# Neural-network predictions for possibly hypothetical materials

Q: What does ML-r2SCAN+rVV10 give for La3NSe3 (space group Pnma)?
A: The hole effective mass is 1.5 m0.

Q: What does ML-r2SCAN give for F6LiNaTi (space group P312)?
A: The hole effective mass is 20 m0.

Task: estimate the ML-r2SCAN result for Ca8O24Ti7Zr (space group P-1).
Answer: hole effective mass 3.2 m0

Task: estimate the ML-r2SCAN+rVV10 result for BrGdH8OSi8 (space group Cc).
Answer: hole effective mass 2.8 m0

Q: What does ML-r2SCAN+U+rVV10 give for K2VN4F2 (space group C2/m)?
A: The hole effective mass is 5 m0.

Q: What does ML-r2SCAN+U give for MgTa2O4 (space group P1)?
A: The hole effective mass is 1.3 m0.

Q: What does ML-r2SCAN+rVV10 give for C11H15N5O3S (space group P21)?
A: The hole effective mass is 10 m0.

Q: What does ML-r2SCAN give for AsKMgO4 (space group P63)?
A: The hole effective mass is 9 m0.

Task: estimate the ML-r2SCAN result for Co2H9Rb3 (space group P63/mmc).
Answer: hole effective mass 48 m0

Q: What does ML-r2SCAN give for Sr2LiBi2IO9 (space group R-3c)?
A: The hole effective mass is 3.1 m0.

Q: What does ML-r2SCAN+rVV10 give for I3NO4Y2Zr2 (space group P21/m)?
A: The hole effective mass is 1.0 m0.

Q: What does ML-r2SCAN+rVV10 give for Br2ClIn2Tl (space group I4/mmm)?
A: The hole effective mass is 0.3 m0.

Task: estimate the ML-r2SCAN result for Ca3GaP3 (space group Cmcm).
Answer: hole effective mass 0.6 m0

Task: estimate the ML-r2SCAN result for Cs2Cu12S13Zr3 (space group P-3).
Answer: hole effective mass 1.6 m0

Q: What does ML-r2SCAN give for ordered Ba0.5Ca2.5As2 (space group P-3m1)?
A: The hole effective mass is 0.6 m0.

Q: What does ML-r2SCAN+rVV10 give for Na2H2P2O7·6H2O (space group C2/c)?
A: The hole effective mass is 22 m0.

Task: estimate the ML-r2SCAN+rVV10 result for AcHWO3·H2O (space group P21/c).
Answer: hole effective mass 3 m0

Q: What does ML-r2SCAN, without spin-orbit coupling, averaged at 300 K, over all directions give for Ag2BInMg2Nb2S10 (space group I-4)?
A: The avg. mh* is 4 m0.

Task: estimate the ML-r2SCAN result for FeInMg2S5 (space group Cmc21).
Answer: hole effective mass 2.0 m0

Task: estimate the ML-r2SCAN result for Cs4Pd(PO4)2 (space group P-1).
Answer: hole effective mass 19 m0

Q: What does ML-r2SCAN+rVV10 give for Cu2MoSe4 (space group I-42m)?
A: The hole effective mass is 0.9 m0.

Q: What does ML-r2SCAN give for CsPdIO6 (space group P312)?
A: The hole effective mass is 9 m0.

Q: What does ML-r2SCAN+rVV10 give for C11H11ClN2Sn (space group P-1)?
A: The hole effective mass is 6 m0.

Q: What does ML-r2SCAN+rVV10 give for Hf2LiNa3Te6 (space group P4/nmm)?
A: The hole effective mass is 0.4 m0.

Q: What does ML-r2SCAN+rVV10 give for STl2 (space group Fm-3m)?
A: The hole effective mass is 0.4 m0.

Q: What does ML-r2SCAN+U+rVV10 give for FeI5Tl3 (space group Ibam)?
A: The hole effective mass is 2.7 m0.

Task: estimate the ML-r2SCAN result for MnO6Y3 (space group C2/m).
Answer: hole effective mass 6 m0

Task: estimate the ML-r2SCAN+rVV10 result for PbC12N4H10Cl2 (space group P-1).
Answer: hole effective mass 3.2 m0

Task: estimate the ML-r2SCAN result for LiTeF5 (space group Cc).
Answer: hole effective mass 8 m0

Q: What does ML-r2SCAN+U give for Na4NiO6Te (space group P-1)?
A: The hole effective mass is 15 m0.

Q: What does ML-r2SCAN+rVV10 give for NaPbSbS3 (space group P21/m)?
A: The hole effective mass is 0.7 m0.

Task: estimate the ML-r2SCAN+rVV10 result for Li3SiTe3 (space group P-31m).
Answer: hole effective mass 0.9 m0